Surrogate-model predictions (not calculations)

| Crystal | Symmetry | Theory | Result |
|---|---|---|---|
| hexagonal Hf₂BiP | P6₃/mmc | ML-r2SCAN | total DOS at the Fermi energy 0.216 per eV per atom |
| orthorhombic Y₂Ni₇Rh₄ | Amm2 | ML-r2SCAN | real part of the dielectric function at 633 nm -9.3 |
| monoclinic Cr₇CoO₂₀ | C2/m | ML-r2SCAN | largest atomic magnetic moment 1.81 μB |
| orthorhombic ScV₆Zn₂Rh₁₈ | Fmmm | ML-r2SCAN | product of resistivity and electron mean free path along the least favourable axis 21.9 ×10⁻¹⁶ Ω m² |
| tetragonal TaV₁₄Pt | P4/mmm | ML-r2SCAN | lowest plasma frequency ωp 4.95 eV |
| La3AgGa3Ge2 | P-62m | ML-r2SCAN | optical reflectivity R at 450 nm 58.1 % |
| interface of InₓGa₁₋ₓN (x = 0.25) with zinc oxide on a (10−10) GaN substrate | - | ML-HSE06+SOC | estimated Eg(ZnO) 2.61 eV |
| Sc6TiO8(PO4)2 | C2 | ML-r2SCAN | peak electromechanical coupling k² of the shear thickness mode 8.1 % |
| cubic Eu₃In₄Al₄ | I-43m | ML-r2SCAN | bulk/shear modulus ratio 1.87 |
| BaSrCuNiO4 | P4/mmm | ML-r2SCAN | estimated hydrostatic deformation potential of the lowest direct gap (dE/d ln V) -0.87 eV |
| La3CuIn2 | P4/mmm | ML-r2SCAN | magnetic moment per atom 0.003 μB per atom |
| orthorhombic Na₂OF | Cmme | ML-r2SCAN | volume 12.8 Å3/atom |
| cubic Gd₆Ni₁₆Si₇ | Fm-3m | ML-r2SCAN | wavelength of the reflectance dip 486 nm |
| SrNd2Os3Si9 | Fmm2 | ML-r2SCAN | interband contribution to ε2 at 0.75 eV 31.4 |
| hexagonal Sr₃Pr₃As₄P₂ | P-62m | ML-r2SCAN and r2SCAN+rVV10 | electronic polarizability 56.3 Å³ per formula unit |
| Ba21Ca3Al14SbP29 | P4/n | ML-r2SCAN | hole-polaron mass m_pol 2.07 mₑ |
| Pm-3n Nb₃Au(110) grown on P2₁/m zirconium tritelluride (10-1), coincidence cell 4 | - | ML-r2SCAN+rVV10 | contact potential difference V_CPD -0.61 eV |
| orthorhombic YAl | Cmcm | ML-r2SCAN | elastic stiffness C44 45.8 GPa |
| hexagonal Na₅AgAs₂ | P6₃/mmc | ML-HSE06 | estimated minimum vertical gap between the valence and conduction bands 1.02 eV |
| Al5BiSb4 | R3m | ML-HSE06+D3 | magnetic moment per atom 0.000 μB per atom |
| Y2Rh3P2 | I213 | ML-r2SCAN | reflectance R(λ_dip) 40.9 % |
| cubic ordered Sr₀.₅Ca₀.₅Co₂ | F-43m | ML-r2SCAN | E_coh with spin-orbit coupling 3.49 eV atom⁻¹ |
| tetragonal Pd₅YTe | P4/mmm | ML-r2SCAN | K 127 GPa |
| monoclinic Ni₂PtF₈ | C2/m | ML-r2SCAN+U | ∂Eg/∂p 11 meV/GPa |